Estimates, from a fitted model

Columns: ML-estimated average atomic volume [Å³ per atom]; ML-estimated coefficient of thermal conductivity [W/(m K)]; ML-estimated formation enthalpy [eV/atom]; ML-estimated Young modulus [GPa]
MoPdP₈ is 15.56 7.7 -0.36 223
CoH12(N3O2)2 is 8.48 1.76 -0.42 25.2
Na₂TiCO₅ is 12.12 2.25 -2.4 81
Ba₄OF₆ is 19.89 1.96 -3.9 68
Cs₂Ti₂NiH₁₂O₆F₁₂ is 12.10 1.07 -2.1 29.3
Li₄Al₃Sn₃ClSe₁₂ is 25.8 1.44 -1.0 35.1
KH₅I₂O₆F₄ is 12.84 0.71 -1.1 26.4
Eu₅Si₃ is 28.8 1.55 -0.67 62
Mg₀.₀₉₉Hg₀.₀₀₁Cu₀.₄Zn₀.₅Fe₂O₄ is 10.63 5.6 -1.7 165
NH9MnP5O2S is 12.99 1.45 -0.48 25.2
Nb₁₀Sn₆C is 18.29 6.8 -0.35 189
Rb₂TaAgO₄ is 20.0 1.06 -2.1 38.4
P₀.₃C₂.₇H₉B₅O is 9.47 4.55 -0.41 20.2
HoMnSe₂ClO₆ is 15.73 1.47 -1.9 64
sodium tetrachlorocobaltate (Na₂CoCl₄) is 22.7 1.30 -1.7 28.9
BaSm₄Ga₆Ge₆ is 21.6 10.2 -0.65 102
NaCu₄(InO₃)₃ is 11.52 3.59 -1.4 147
Ce2Rh7In16 is 20.6 14.7 -0.51 121
Pb3Fe2Ni3O12 (Ia-3d) is 11.68 3.43 -1.3 151
B₂Ca₄TeO₁₀ is 12.18 2.08 -2.8 112
Li₆.₂₅PS₄O₀.₈I₁.₂ is 19.01 1.12 -1.4 38.4
Ba₂Be₃F₁₀ is 13.04 2.50 -3.9 66
NbAs₂S₄O₉ (P4/ncc) is 16.02 2.01 -1.4 43.4
Mn₂Ag₂Sn₆Ru₂O₁₇ is 12.20 3.62 -1.6 157
Nd₂Ti₃H₈ is 10.50 7.8 -0.55 125
Ba₆Li₂H₉S₄NO₂ is 17.33 1.18 -1.4 59
Na₅LuW₄Se₁₆ is 27.2 0.90 -0.78 24.7
CuAs is 16.40 21.6 -0.02 76
I4LaPb is 42.1 0.456 -1.3 20.8
TiFeO is 10.83 8.8 -1.7 255
Rh(SeO₄)F is 12.81 3.42 -1.0 84
Ba₃YbCa₂O₉ is 15.68 1.96 -2.9 119